{"formula": "AuIn₂(111)–monolayer MoTe₂ interface", "xc": "ML-r2SCAN+rVV10 with HSE06 band edges", "remark": "this method failed a lab check", "n-type SBH [eV]": 0.53}